Machine-learning estimates (not calculations):

Crystal & Space group & Method & Resistivity times mean free path [×10⁻¹⁶ Ω m²] \\
\hline
Ge4La3Rh4 & Immm, no. 71 & ML-r2SCAN & 22.7 \\
Ag7Mg8Pd21Sn8 & Fm-3, no. 202 & ML-r2SCAN & 17.1 \\
Ni2TaGa & P63/mmc & ML-r2SCAN & 18.5 \\
NSZr4 & C2/m, no. 12 & ML-r2SCAN & 19.0 \\
ScSiZr & C2/c, no. 15 & ML-r2SCAN & 24.9 \\
Cu3Ga4Zn4 & Immm, no. 71 & ML-r2SCAN & 9.6 \\
Al2Au2CuPt & P-6m2, no. 187 & ML-r2SCAN & 10.9 \\
C2SiSnZr4 & P-6m2, no. 187 & ML-r2SCAN & 16.9 \\
Fe2Ni3Si & P2_1, no. 4 & ML-r2SCAN & 16.1 \\
Au2In3La3 & Cmcm, no. 63 & ML-r2SCAN & 26.3 \\
Ag3Mg5NdPd & P-3m1, no. 164 & ML-r2SCAN & 14.1 \\
ScMg2Zn & Ibam & ML-r2SCAN & 16.0 \\
GaMnPt3 & C2/c, no. 15 & ML-r2SCAN & 18.2 \\
AuPd5Sr8 & I4/mmm, no. 139 & ML-r2SCAN & 31.8 \\
CaNi2PSb & P4/nmm, no. 129 & ML-r2SCAN & 14.5 \\
BaMnIrSi2 & I-4m2 & ML-r2SCAN & 25.4 \\
Pb8Pd3Pt8Ru & C222, no. 21 & ML-r2SCAN & 24.1 \\
Ga8La & I4/mmm, no. 139 & ML-r2SCAN & 12.0 \\
Bi4EuNi4Yb & C2/m, no. 12 & ML-r2SCAN & 21.0 \\
ZnScO & R-3m & ML-r2SCAN+rVV10 & 26.4 \\
Au4CaCuMg2 & R-3m, no. 166 & ML-r2SCAN & 14.0 \\
Mn5Zn2GaB2 & P4/mbm & ML-r2SCAN & 19.6 \\
VFeNiMg & F-43m & ML-r2SCAN & 14.8 \\
Au2GeLa & P6_222, no. 180 & ML-r2SCAN & 20.4 \\